Crystal; Space group; Functional; Predicted band gap Eg [eV]
ZnGa3TeS3; #156; ML-DD-r²SCANH with spin-orbit coupling; 1.80
Al5As3S3; #25; ML-G0W0 with spin-orbit coupling; 2.84
Ni2CoSe; #2; ML-HSE06 with spin-orbit coupling; 0.00
Ti3BiCaNaO3F12; #9; ML-HSE06 hybrid DFT; 5.34